Predictions of a model fitted to DFT for real and hypothetical materials:

When Zn(0001) bonded to GaPO4(01−12) is calculated with ML-r2SCAN+rVV10 with HSE06 band edges, the barrier height ΦBn is 2.13 eV. When Pt(001) on Li-ended LiAlO2(101) (γ-LiAlO2 structure) is calculated with ML-r2SCAN+rVV10 with HSE06 band edges, the barrier height ΦBn is 3.35 eV. When Fe(110) bonded to K-terminated KMgF3(001) is calculated with ML-r2SCAN+rVV10 with HSE06 band edges, the barrier height ΦBn is 4.22 eV. When Au(001) bonded to YVO4(110) is calculated with ML-r2SCAN+rVV10 with HSE06 band edges, the barrier height ΦBn is 0.61 eV. We ran ML-r2SCAN+rVV10 with HSE06 band edges on Cr(110) bonded to KCl(001) and found that its barrier height ΦBn is 1.82 eV. We ran ML-r2SCAN+rVV10 with HSE06 band edges on CuAu(101) bonded to SrO(001) and found that its barrier height ΦBn is 2.77 eV. We ran ML-r2SCAN+rVV10 with HSE06 band edges on Rh(001) on Sr-ended SrSnO3(010) (orthorhombic perovskite structure) and found that its barrier height ΦBn is 0.63 eV. When Au(001) on ScPO4(100) (zircon structure) is calculated with ML-r2SCAN+rVV10 with HSE06 band edges, the barrier height ΦBn is 2.48 eV. When AgMg(110) bonded to α-cristobalite-type SiO2(001) is calculated with ML-r2SCAN+rVV10 with HSE06 band edges, the barrier height ΦBn is 2.71 eV. We ran ML-r2SCAN+rVV10 with HSE06 band edges on TiN(001) bonded to BaWO4(101) and found that its barrier height ΦBn is 1.13 eV. When Pd(001) bonded to BaWO4(101) is calculated with ML-r2SCAN+rVV10 with HSE06 band edges, the barrier height ΦBn is 3.00 eV. When Hf(0001) bonded to SnO2(101) is calculated with ML-r2SCAN+rVV10 with HSE06 band edges, the barrier height ΦBn is -0.24 eV. When Hf(0001) bonded to Al-terminated LiAlO2(101) is calculated with ML-r2SCAN+rVV10 with HSE06 band edges, the barrier height ΦBn is 2.36 eV. When Y(0001) bonded to Li2O(111) is calculated with ML-r2SCAN+rVV10 with HSE06 band edges, the barrier height ΦBn is 3.21 eV. When Ni(001) bonded to WO3(−101) is calculated with ML-r2SCAN+rVV10 with HSE06 band edges, the barrier height ΦBn is 0.01 eV. When La(111) bonded to LaAlO3(10−14) is calculated with ML-r2SCAN+rVV10 with HSE06 band edges, the barrier height ΦBn is 0.87 eV. We ran ML-r2SCAN+rVV10 with HSE06 band edges on Ni(001) on Ga2O3(01−12) (corundum structure) and found that its barrier height ΦBn is 1.41 eV. When Zr(0001) on Hf-ended SrHfO3(101) (orthorhombic perovskite structure) is calculated with ML-r2SCAN+rVV10 with HSE06 band edges, the barrier height ΦBn is 1.59 eV. When Sb(0001) bonded to Ta3N5(011) is calculated with ML-r2SCAN+rVV10 with HSE06 band edges, the barrier height ΦBn is 0.06 eV. When W(110) bonded to GaN(11−20) is calculated with ML-r2SCAN+rVV10 with HSE06 band edges, the barrier height ΦBn is 0.98 eV. We ran ML-r2SCAN+rVV10 with HSE06 band edges on Pb(001) bonded to SnO2(100) and found that its barrier height ΦBn is -0.71 eV. We ran ML-r2SCAN+rVV10 with HSE06 band edges on Ga(010) bonded to CaF2(110) and found that its barrier height ΦBn is 4.18 eV. When Ag(111) bonded to Li2O(110) is calculated with ML-r2SCAN+rVV10 with HSE06 band edges, the barrier height ΦBn is 3.91 eV. When NiAl(110) bonded to rutile-type GeO2(101) is calculated with ML-r2SCAN+rVV10 with HSE06 band edges, the barrier height ΦBn is 0.47 eV.